ZnBe3Se4 (R3m)
functional: ML-r2SCAN+U and HSE06
electronic permittivity: 5.60